Estimates for ideal, clean interfaces

{"compound": "TaRu(101) grown on NiSi(111)", "method": "ML-r2SCAN+rVV10", "separation work [J m-2]": 4.3}
{"compound": "P4/mbm Nb3B2(111) on P63/mmc Ru(10-10)", "method": "ML-r2SCAN+rVV10", "separation work [J m-2]": 5.9}